Estimated by a model fitted to DFT

monoclinic Sr2B2O5(001) covered by orthorhombic Na2PtO2(001) by surrogate r2SCAN+rVV10 => separation work 0.84 J/m²
Cmcm YGe(111) on F-43m BAs(110) by surrogate r2SCAN+rVV10 (remark: this method failed a lab check: work of separation) => separation work 2.06 J/m²
hexagonal Ta3AlC2(0001) covered by C15 ZrW2(111) by surrogate r2SCAN+rVV10 => separation work 6.63 J/m²
Co(0001)/N-terminated TaN(10−12) (tungsten carbide structure) stack by surrogate r2SCAN+rVV10 (remark: this method has passed no lab check, and failed one on pairs that react) => ideal work of separation (W_sep) 2.76 J/m²
AgMg(110) on Al2SiO5(001) (andalusite structure) by surrogate r2SCAN+rVV10 (remark: this method failed a lab check: a work of adhesion's change between two substrates) => ideal work of separation (W_sep) 1.08 J/m²
Heusler Co2FeSi(110) covered by hexagonal ZrNi3(10-10) by surrogate r2SCAN+rVV10 => separation work 4.44 J/m²
Re(0001)/ZrO2(111) (baddeleyite structure) stack by surrogate r2SCAN+rVV10 (remark: this method failed a lab check: a work of adhesion's change between two substrates) => ideal work of separation (W_sep) 1.61 J/m²
cubic YB6(110) covered by β-W(110) by surrogate r2SCAN+rVV10 => separation work 4.7 J/m²
orthorhombic Sc2S3(001) covered by A-type Nd2O3(0001) by surrogate r2SCAN+rVV10 => separation work 0.92 J/m²
cubic Li2S(111) covered by perovskite Ti3AlC(111) by surrogate r2SCAN+rVV10 (remark: this method failed a lab check: work of separation) => separation work 0.8 J/m²
fcc Ag(100) covered by hexagonal TaS2(0001) by surrogate r2SCAN+rVV10 => separation work 1.4 J/m²
cubic Y2Ti2O7(100) covered by tetragonal CoPt(001) by surrogate r2SCAN+rVV10 (remark: this method failed a lab check: work of separation) => separation work 1.55 J/m²
cubic TaN(100) covered by Chevrel-phase Mo3Te4(10-11) by surrogate r2SCAN+rVV10 => separation work 1.38 J/m²
Re(0001)/Hf-terminated HfB2(0001) (aluminium diboride type) stack by surrogate r2SCAN+rVV10 (remark: this method has passed no lab check, and failed one on pairs that react) => ideal work of separation (W_sep) 5.25 J/m²